Estimates, from a fitted model

# ML-estimated formation enthalpy [eV per atom]; ML-estimated polycrystalline shear modulus [GPa]
CI$_3$NCl$_{10}$: -0.07 4.47
HN3: 0.43 6.0
lithium silver sulfide LiAgS: -0.78 22.4
intermetallic PrHg$_2$: -0.56 26.9
O3Os (Pm-3m): -0.96 118
intermetallic TaAu: -0.13 76
scandium tribromide (ScBr$_3$): -1.99 10.0
intermetallic Nb$_2$Pt: -0.42 89
strontium hafnium fluoride Sr$_5$Hf$_3$F$_{22}$: -4.17 31.6
SnTe$_4$Zn$_3$: -0.44 17.2
Zr0.08Zn0.92O: -1.97 44.1
lanthanum sodium oxide LaNaO$_2$: -2.96 43.3
praseodymium bismuth iodide PrBi$_2$I$_9$: -0.77 7.2
In$_4$Cd$_2$TiBa$_2$O$_{12}$: -2.23 54
intermetallic CdRh$_2$: -0.01 55
SmIO: -2.99 23.5